Formula; Symmetry; Method; Second-order elastic constant C12 [GPa]
monoclinic Sr2InRuO6; P21/c; ML-DFT-r2SCAN; 124